* RuP2 (ruthenium diphosphide) (Pnnm, orthorhombic): ML-DFT (r2SCAN) universal elastic anisotropy (AU) 0.45
* InZn2Sr8 (C2/m, monoclinic): ML-DFT (r2SCAN) universal elastic anisotropy (AU) 0.90
* Sn5GeSb4 (I4/mmm): ML-r2SCAN+rVV10 universal elastic anisotropy (AU) 2.18
* Y3BiSb4Pd4O24 (P212121, orthorhombic): ML-DFT (r2SCAN) universal elastic anisotropy (AU) 0.134
* RuCr4Mg5 (P4/mmm, tetragonal): ML-DFT (r2SCAN) universal elastic anisotropy (AU) 1.46
* Mn3ScPd4La2 (P-4m2, tetragonal): ML-DFT (r2SCAN) universal elastic anisotropy (AU) 0.68
* Ti5Au2 (C2/c, monoclinic): ML-DFT (r2SCAN) universal elastic anisotropy (AU) 0.58
* Zn4Th (P4/mbm, tetragonal): ML-DFT (r2SCAN) universal elastic anisotropy (AU) 0.46
* GaV12As3 (Pmmm, orthorhombic): ML-DFT (r2SCAN) universal elastic anisotropy (AU) 0.113
* Ga2Ni4FeMn (P4/mmm, tetragonal): ML-DFT (r2SCAN) universal elastic anisotropy (AU) 4.1
* Sr4Ga7B4PdRu8 (Immm, orthorhombic): ML-DFT (r2SCAN) universal elastic anisotropy (AU) 0.46
* NbTiB4 (P6/mmm, hexagonal): ML-DFT (r2SCAN) universal elastic anisotropy (AU) 0.163
* Sr2Cu4SbP3 (P-4m2): ML-DFT (r2SCAN) universal elastic anisotropy (AU) 0.182
* Rh2Ir2Ga2Ca3 (Amm2, orthorhombic): ML-DFT (r2SCAN) universal elastic anisotropy (AU) 0.52
* Pb3Mg4Gd4Ca9Sr12 (P-4m2, tetragonal): ML-DFT (r2SCAN) universal elastic anisotropy (AU) 0.93
* Cs4RbCuO3 (Pcca): ML-DFT (r2SCAN) universal elastic anisotropy (AU) 0.79
* AlSrAs (P3m1, trigonal): ML-r2SCAN+rVV10 universal elastic anisotropy (AU) 0.81
* IrMg2Pm (Cmcm, orthorhombic): ML-DFT (r2SCAN) universal elastic anisotropy (AU) 0.97
* Mg8GeB9Mo9Pt5 (C2/m, monoclinic): ML-DFT (r2SCAN) universal elastic anisotropy (AU) 0.44
* PuB6 (plutonium hexaboride) (P63/mmc, hexagonal): ML-DFT (r2SCAN) universal elastic anisotropy (AU) 0.63
* CoGa2Ru2Y2 (C2/m, monoclinic): ML-DFT (r2SCAN) universal elastic anisotropy (AU) 1.40
* Au5Ba2Ge (Imm2, orthorhombic): ML-DFT (r2SCAN) universal elastic anisotropy (AU) 1.36
* Pa2Mn3O8 (C2/m, monoclinic): ML-r2SCAN+U universal elastic anisotropy (AU) 1.26
* B9H8CuN4O3 (P-1): ML-r2SCAN+rVV10 universal elastic anisotropy (AU) 8.6